PdCoO2(01-12)/Sr2Si(100) stack by ML-r²SCAN+rVV10 (remark: this method failed a lab check) → work of separation 1.7 J/m^2
InxGa1−xSb (x = 0.5)/AlSb heterostructure on a (110) AlSb substrate by ML-HSE06 + SOC (remark: this method failed a lab check) → VBO (In0.5Ga0.5Sb − AlSb) 0.6 eV
NiSi2(110)/HfO2(010) [Pbca] stack, lattice match 2 by ML-r²SCAN+rVV10 (remark: this method failed a lab check) → work of separation 1.5 J/m^2
BVO4 (I41/amd), V on B's site by ML-r²SCAN with HSE06 band edges (remark: further charges may be stable) → (+/0) level relative to the valence band maximum 2.1 eV